Surrogate-model predictions

surrogate r2SCAN+rVV10 gives Pm-3m ScPd3(111) on Pna21 BeSiN2(100) (remark: this method failed a lab check: work of separation) an interface separation energy of 2.97 J/m².

surrogate r2SCAN+rVV10 predicts that HfGeTe₄(010) (Cmc2₁) on top of GaP(100) (F4̄3m) has an interface separation energy of 0.3 J/m².

surrogate r2SCAN+rVV10 predicts that ZrB₂(112̄0) (P6/mmm) on top of LaRh(010) (Cmcm) has an interface separation energy of 2.67 J/m².

surrogate r2SCAN+rVV10 gives Pnma Fe3C(110) on Pnnm CrB4(001) an interface separation energy of 4.4 J/m².

surrogate r2SCAN+rVV10 gives WC(101̄0) (P6̄m2) on top of CdSnAs₂(110) (I4̄2d) (remark: this method failed a lab check: work of separation) an interface separation energy of 1.69 J/m².

surrogate r2SCAN+rVV10 gives CoSi(110) (P2₁3) on top of HfSiO₄(100) (I4₁/amd) (remark: this method failed a lab check: work of separation) an interface separation energy of 0.95 J/m².

surrogate r2SCAN+rVV10 predicts that FePd(001) (P4/mmm) on top of CaP(101̄0) (P6̄2m) (remark: this method failed a lab check: work of separation) has an interface separation energy of 2.32 J/m².

surrogate r2SCAN+rVV10 gives SiC(100) (F4̄3m) on top of NaI(110) (Fm3̄m) an interface separation energy of 0.68 J/m².

surrogate r2SCAN+rVV10 gives LaNi₂(100) (Fd3̄m) on top of WS₂(0001) (P6₃/mmc) (remark: this method failed a lab check: work of separation) an interface separation energy of 1.17 J/m².

surrogate r2SCAN+rVV10 predicts that Gd₃BiO₃(100) (C2/m) on top of AlInP₂(001) (P4̄m2) [zincblende (100)] has an interface separation energy of 0.98 J/m².

surrogate r2SCAN+rVV10 gives ZnSe(100) (F4̄3m) on top of ZnS(101̄0) (P6₃mc) [4H polytype] an interface separation energy of 0.59 J/m².

surrogate r2SCAN+rVV10 predicts that Ta(110) on B-ended MoB2(0001) (rhombohedral MoB2 structure) (remark: this method has passed no lab check, and failed one on pairs that react) has a work of interfacial separation per unit area of 6.12 J/m².

surrogate r2SCAN+rVV10 predicts that Pbcn AlTaO4(010) on Fm-3m BaS(100) has an interface separation energy of 1.43 J/m².

surrogate r2SCAN+rVV10 gives Be(0001) on Ta-ended TaN(0001) (tungsten carbide structure) (remark: this method has passed no lab check, and failed one on pairs that react) a work of interfacial separation per unit area of 5 J/m².

surrogate r2SCAN+rVV10 gives Fm-3m Cu(111) on Pm-3m MgPd(100) an interface separation energy of 3.13 J/m².

surrogate r2SCAN+rVV10 predicts that LuRh₂(110) (Fd3̄m) on top of LaCuO₃(112̄0) (R3̄c) has an interface separation energy of 4.53 J/m².